Estimates from a network trained on simulations for known or invented materials:

Sc$_2$Se (P6$_3$/mmc), (0001) surface by ML-DFT (r2SCAN) -> energy of sulfur adsorption with the regularized-restored SCAN (r²SCAN) functional -3.83 eV
KNaSnO$_3$ (I$\bar{4}$2m) by ML-hybrid DFT (HSE06) -> predicted E$_g$ 3.88 eV
MnVF$_5$ (C2/c), (100) surface, from the bulk band edges by ML-hybrid DFT (HSE06) -> valence band maximum below the vacuum level 7.25 eV
CaSiP$_2$ (P4) by ML-r²SCANh -> high-frequency relative permittivity 8.2
SrMgHf$_2$N$_4$ (Cmcm) by ML-DFT (r2SCAN) -> predicted E$_g$ 1.03 eV
BaCaY$_2$Zn$_2$ (I4/mmm) by ML-DFT (r2SCAN) -> compression modulus 31.2 GPa
Al$_x$Ga$_{1-x}$Sb (x = 0.125)/InAs$_{1-x}$P$_x$ (x = 0.0625) interface grown on InP(001) by ML-HSE06 with spin–orbit coupling (remark: this method failed a lab check) -> valence band offset ΔE$_v$ (positive if lower in InAs$_{0.9375}$P$_{0.0625}$) 0.69 eV
monolayer WSSe (S side down) on Zn(0001) by ML-r²SCAN+rVV10 with HSE06 band edges (remark: this method failed a lab check) -> n-SBH 0.37 eV